Al9Pt2Rh24Au (Pmm2)
functional: ML-DFT-r2SCAN
imaginary part of the interband dielectric function at 3 eV: 15

Sc2Ni2Mg3 (C2/m)
functional: ML-DFT-r2SCAN
imaginary part of the interband dielectric function at 3 eV: 10

V2AuGa2Al3 (Pmmm)
functional: ML-DFT-r2SCAN
imaginary part of the interband dielectric function at 3 eV: 17

Ba2Au4GaGe3 (P-4m2)
functional: ML-DFT-r2SCAN
imaginary part of the interband dielectric function at 3 eV: 9

La3Ag4In4 (Immm)
functional: ML-DFT-r2SCAN
imaginary part of the interband dielectric function at 3 eV: 9

Ba3CaMg (Cmcm)
functional: ML-DFT-r2SCAN
imaginary part of the interband dielectric function at 3 eV: 4.5

Mg2Rh5AgGe2 (P4/mbm)
functional: ML-DFT-r2SCAN
imaginary part of the interband dielectric function at 3 eV: 10

TiRhZnMg (F-43m)
functional: ML-DFT-r2SCAN
imaginary part of the interband dielectric function at 3 eV: 16